Estimates for ideal, clean interfaces

ML-r2SCAN+rVV10 predicts that K2NiF4-type Sr$_{2}$TiO$_{4}$(001) covered by Zr(0001) (remark: this method failed a lab check: a work of adhesion's change between two substrates) has an ideal work of separation of 1.86 J m⁻². ML-r2SCAN+rVV10 predicts that cubic Cu$_{3}$NbSe$_{4}$(110) grown on cubic GaP(110) has an ideal work of separation of 0.9 J m⁻². ML-r2SCAN+rVV10 gives ZrO$_{2}$($\bar{1}$11) (baddeleyite type) covered by Al(111) (remark: this method failed a lab check: a work of adhesion's change between two substrates) an ideal work of separation of 0.97 J m⁻². ML-r2SCAN+rVV10 predicts that cubic SrHg(110) grown on TaN(10$\bar{1}$0) (P$\bar{6}$m2) has an ideal work of separation of 1.7 J m⁻². ML-r2SCAN+rVV10 gives cubic ScAl$_{3}$(100) grown on orthorhombic YSi(111) an ideal work of separation of 2.06 J m⁻². ML-r2SCAN+rVV10 gives cubic LaS(100) grown on cubic HfRu(111) an ideal work of separation of 2.59 J m⁻². ML-r2SCAN+rVV10 gives Pnma NiSi(111) on C2/m AlNbO4(110) (remark: this method failed a lab check: work of separation) an ideal work of separation of 1.71 J m⁻². ML-r2SCAN+rVV10 gives hexagonal WC(10$\bar{1}$1) grown on L10 NbIr(110) an ideal work of separation of 5.36 J m⁻². ML-r2SCAN+rVV10 predicts that La(111) on MgB2(10−11) (aluminium diboride structure) (remark: this method has passed no lab check, and failed one on pairs that react) has an ideal work of separation of 2.39 J m⁻². ML-r2SCAN+rVV10 gives hexagonal Ti(10$\bar{1}$1) grown on fcc Pb(110) an ideal work of separation of 2.32 J m⁻². ML-r2SCAN+rVV10 predicts that Sr(001) on BiOCl(001) (matlockite structure) (remark: this method failed a lab check: a work of adhesion's change between two substrates) has an ideal work of separation of 0.82 J m⁻². ML-r2SCAN+rVV10 predicts that TaN-ended ε-Fe2N-type Ta$_{2}$N(11$\bar{2}$1) covered by Ni(001) (remark: this method has passed no lab check, and failed one on pairs that react) has an ideal work of separation of 4.82 J m⁻². ML-r2SCAN+rVV10 gives orthorhombic PdSi(011) grown on tetragonal MnPd(001) an ideal work of separation of 3.33 J m⁻². ML-r2SCAN+rVV10 predicts that orthorhombic Ta$_{5}$B$_{6}$(111) grown on orthorhombic PtSi(011) has an ideal work of separation of 3.07 J m⁻². ML-r2SCAN+rVV10 predicts that hexagonal Pt$_{2}$B(0001) grown on α-V$_{2}$C(010) has an ideal work of separation of 4.25 J m⁻². ML-r2SCAN+rVV10 gives monoclinic Co$_{2}$Al$_{9}$(011) grown on cubic Mo$_{3}$Ge(111) an ideal work of separation of 4.31 J m⁻². ML-r2SCAN+rVV10 predicts that B2 TiRe(110) grown on monoclinic HfSe$_{3}$(001) (remark: this method failed a lab check: work of separation) has an ideal work of separation of 2.84 J m⁻². ML-r2SCAN+rVV10 predicts that Pbam Y4C5(100) on I4/mmm Pt2Si(101) has an ideal work of separation of 2.08 J m⁻². ML-r2SCAN+rVV10 gives P63/mmc Ti(10-11) on P4/mmm MnPt(001) an ideal work of separation of 4.77 J m⁻². ML-r2SCAN+rVV10 gives monoclinic Co$_{2}$Al$_{9}$(011) grown on hcp Tl(0001) an ideal work of separation of 1.29 J m⁻². ML-r2SCAN+rVV10 predicts that Co2Si-type Ni$_{2}$Si(100) covered by Re(0001) (remark: this method has passed no lab check, and failed one on pairs that react) has an ideal work of separation of 4.44 J m⁻². ML-r2SCAN+rVV10 predicts that cubic PtAl(111) grown on cubic CeO$_{2}$(111) (remark: this method failed a lab check: work of separation) has an ideal work of separation of 1.79 J m⁻². ML-r2SCAN+rVV10 gives CrB-type TaB(101) covered by Li(110) (remark: this method has passed no lab check, and failed one on pairs that react) an ideal work of separation of 2.26 J m⁻². ML-r2SCAN+rVV10 gives tetragonal WSi$_{2}$(001) grown on tetragonal Sr$_{2}$Nb$_{5}$O$_{9}$(001) an ideal work of separation of 1.5 J m⁻².